Surrogate-model predictions

ML-r2SCAN+rVV10 run on AuZn(110) grown on LiAlGe(110) (remark: this method failed a lab check: work of separation) finished: work of separation W_sep = 1.61 J m⁻²
ML-r2SCAN+rVV10 run on Ni₂Ge(100) grown on NbTe₂(101̄) finished: work of separation W_sep = 1.14 J m⁻²
ML-r2SCAN+rVV10 run on P21/c Pt5Se4(001) on Pm-3m FeCo(110) finished: work of separation W_sep = 2.41 J m⁻²
ML-r2SCAN+rVV10 run on Pt(111)/Li₃PO₄(110) stack (remark: this method failed a lab check: a work of adhesion's change between two substrates) finished: work of separation W_sep = 0.69 J m⁻²
ML-r2SCAN+rVV10 run on ThNi₂(101̄0) grown on RbDyO₂(101̄4) (remark: this method failed a lab check: work of separation) finished: work of separation W_sep = 1.53 J m⁻²
ML-r2SCAN+rVV10 run on LuS(100) grown on Ti₂AlC(0001) finished: work of separation W_sep = 2.47 J m⁻²
ML-r2SCAN+rVV10 run on P4/mbm Hf3Ge2(100) on P63/mmc Mo2GaC(0001) finished: work of separation W_sep = 4.28 J m⁻²
ML-r2SCAN+rVV10 run on Ca(111)/IrSi(011) stack (remark: this method has passed no lab check, and failed one on pairs that react) finished: work of separation W_sep = 2.72 J m⁻²